Estimates for ideal, clean interfaces

[estimated r²SCAN+rVV10] P-3m1 MgO2H2(0001) on F-43m BeTe(111)A: interfacial work of separation = 0.3 J m⁻²
[estimated r²SCAN+rVV10] Nb2Se(100) [C2/m]/Co2AlSi2(11-20) [P-3m1] stack: interfacial work of separation = 2.4 J m⁻²
[estimated r²SCAN+rVV10] V(110) on Mo2N(101) (anti-anatase structure) (remark: this method has passed no lab check, and failed one on pairs that react): interfacial work of separation = 5.7 J m⁻²
[estimated r²SCAN+rVV10] P6/mmm VB2(10-11) on Fm-3m HfO2(110) (remark: this method failed a lab check: work of separation): interfacial work of separation = 1.4 J m⁻²
[estimated r²SCAN+rVV10] HfB2(0001) [P6/mmm]/LaH2(111) [Fm-3m] stack: interfacial work of separation = 3.4 J m⁻²
[estimated r²SCAN+rVV10] Cd(10-10) [P63/mmc]/Sr2B2O5(101) [P21/c] stack (remark: this method failed a lab check: work of separation): interfacial work of separation = 0.6 J m⁻²
[estimated r²SCAN+rVV10] TiTc(100) [Pm-3m]/YH2(111) [Fm-3m] stack: interfacial work of separation = 2.8 J m⁻²
[estimated r²SCAN+rVV10] V2AlC(0001) [P63/mmc]/CoSb3(110) [Im-3] stack (remark: this method failed a lab check: work of separation): interfacial work of separation = 3.3 J m⁻²
[estimated r²SCAN+rVV10] Pm-3m TmAu(100) on Pnma ZrPtGe(100): interfacial work of separation = 3.6 J m⁻²
[estimated r²SCAN+rVV10] Fm-3m Au(110) on P-3m1 Ge2As2Te5(0001) (remark: this method failed a lab check: work of separation): interfacial work of separation = 1.1 J m⁻²
[estimated r²SCAN+rVV10] MgAl2O4(111) [Fd-3m]/Sr3V2O8(0001) [R-3m] stack: interfacial work of separation = 2.8 J m⁻²
[estimated r²SCAN+rVV10] ScPt(111) [Pm-3m]/LaRu2(111) [Fd-3m] stack: interfacial work of separation = 2.6 J m⁻²
[estimated r²SCAN+rVV10] ScSb(100) [Fm-3m]/IrAs3(100) [Im-3] stack (remark: this method failed a lab check: work of separation): interfacial work of separation = 1.1 J m⁻²
[estimated r²SCAN+rVV10] P-3m1 ZrS2(0001) on C2/m AlNbO4(20-1): interfacial work of separation = 0.2 J m⁻²
[estimated r²SCAN+rVV10] NiB(110) [Cmcm]/SrAgP(10-10) [P63/mmc] stack (remark: this method failed a lab check: work of separation): interfacial work of separation = 1.6 J m⁻²
[estimated r²SCAN+rVV10] Ni3Ge(111) [Pm-3m]/MgAl2C2(0001) [P-3m1] stack (remark: this method failed a lab check: work of separation): interfacial work of separation = 2.4 J m⁻²
[estimated r²SCAN+rVV10] TiSi2(021) [Cmcm]/BaB2Se6(001) [Cmce] stack (remark: this method failed a lab check: work of separation): interfacial work of separation = 0.5 J m⁻²
[estimated r²SCAN+rVV10] ZrGe2(010) [Cmcm]/SrBi2Ta2O9(100) [Cmc21] stack (remark: this method failed a lab check: work of separation): interfacial work of separation = 2.5 J m⁻²
[estimated r²SCAN+rVV10] Pb(111) deposited on Sr-terminated SrHfO3(101) (remark: this method failed a lab check: a work of adhesion's change between two substrates): interfacial work of separation = 0.5 J m⁻²
[estimated r²SCAN+rVV10] P3121 Se(10-10) on Fm-3m LiI(100): interfacial work of separation = 0.2 J m⁻²
[estimated r²SCAN+rVV10] TiB2(10-11) [P6/mmm]/Ta2N(11-2-1) [P-31m] stack: interfacial work of separation = 4.4 J m⁻²
[estimated r²SCAN+rVV10] TaNi2(110) [I4/mmm]/TaN(10-10) [P-62m] stack: interfacial work of separation = 4.1 J m⁻²
[estimated r²SCAN+rVV10] TiB2(0001) [P6/mmm]/Zn2V2O7(110) [C2/m] stack (remark: this method failed a lab check: work of separation): interfacial work of separation = 4.3 J m⁻²
[estimated r²SCAN+rVV10] TiRu(100) [Pm-3m]/TiB(001) [Pnma] stack: interfacial work of separation = 6.3 J m⁻²
[estimated r²SCAN+rVV10] MgCu2(110) [Fd-3m]/Nb3Al2C(110) [P4132] stack: interfacial work of separation = 3.3 J m⁻²
[estimated r²SCAN+rVV10] NbSe3(10-1) [P21/m]/CuGaSe2(101) [I-42d] stack (remark: this method failed a lab check: work of separation): interfacial work of separation = 0.3 J m⁻²
[estimated r²SCAN+rVV10] PtCoO2(01-12) [R-3m]/Pt2Ge3(100) [Pnma] stack: interfacial work of separation = 2.2 J m⁻²
[estimated r²SCAN+rVV10] Cu3Al(001) [Pmmn]/Tb2O2Te(101) [I4/mmm] stack (remark: this method failed a lab check: work of separation): interfacial work of separation = 1.2 J m⁻²
[estimated r²SCAN+rVV10] ZrTe5(010) [Cmcm]/TiSi2(111) [Fddd] stack: interfacial work of separation = 0.5 J m⁻²
[estimated r²SCAN+rVV10] Immm V3B4(001) on P-3m1 SrMg2As2(10-11) (remark: this method failed a lab check: work of separation): interfacial work of separation = 1.5 J m⁻²
[estimated r²SCAN+rVV10] Fm-3m LaSe(100) on F-43m InAs(100) (remark: this method failed a lab check: work of separation): interfacial work of separation = 1.4 J m⁻²
[estimated r²SCAN+rVV10] PbTiO3(100) [P4mm]/Nd2S3(101) [Pnma] stack: interfacial work of separation = 1.4 J m⁻²